The numbers that follow are not calculations or measurements: all are machine-learned estimates of what the specified method would give. Some random noise has been added.

For the Ni(001)/TiO2-ended cubic perovskite-type BaTiO3(001) interface with 8.8 atoms of Ti per square nanometre (remark: this method failed a lab check: a work of adhesion's change between two substrates), the impurity-modified work of separation expected from estimated r2SCAN+rVV10 is 3.54 J/m2.
Estimated interfacial work of separation (both surfaces relaxed, impurity retained by the one that binds it more strongly) for the Ta(110)-on-rock salt-type BaO(110) interface carrying a sheet density of 2.9e14 Cl atoms per cm² (remark: not checked against measurements) (estimated r2SCAN): 1.1 J/m².
Based on estimated HSE06, the neutral-pair binding energy for SiGe, ordered as zinc blende (the real alloy is random) containing a single Nb interstitial and the Ni-on-Si substitution as nearest neighbours is estimated at 2.3 eV.
We report the estimated HSE06 neutral-pair binding energy (positive when the pair is more stable than its separate neutral parts) for the nearest-neighbour configuration of the Cu interstitial and interstitial Co in germanium as about 0.59 eV.
Within the estimated r2SCAN approximation, the relaxed interfacial work of separation for Ni(001) on PtCoO2(01-12) (delafossite structure) with 9.4 atoms of Cl per square nanometre trapped beneath the film (remark: not checked against measurements) takes the value 0.2 J/m2.
Question: For wurtzite-type AlN(11-20) covered first with 5.0e14 C atoms per square centimetre and then with Re(0001) (remark: not checked against measurements), what is the relaxed interfacial work of separation in estimated r2SCAN? Answer: about 1.84 J/m2.
In the case of the F_Ge substitutional defect paired with one S atom in an interstitial position at nearest-neighbour distance in SiGe, ordered as zinc blende (the real alloy is random), the pair stabilization energy (energy saved by combining two neutral defects into a neutral complex) from estimated HSE06 is 3.7 eV.
In estimated HSE06, the neutral binding energy (referenced to the two isolated neutral defects, positive if pairing is favoured) associated with the nearest-neighbour configuration of substitutional Al on the Si site and one Cu atom in place of a host Ge atom in SiGe is about 0.42 eV.
We consider substitutional C at the interface that Si(111) forms with VIr3 (remark: an idealized interface), for which the estimated r2SCAN segregation energy (dopant energy at the best interface site minus that inside the semiconductor) is -0.82 eV.
Using estimated HSE06, we find that the defect-pair binding energy for a single Li atom replacing Si directly beside the Ni-on-Si substitution in silicon (remark: all defects neutral) is 1.5 eV.
The estimated HSE06 number for the defect-defect binding energy of the Na_In substitutional defect paired with C on the P sublattice at nearest-neighbour distance in zinc-blende InP (remark: all defects neutral) is 0.3 eV.
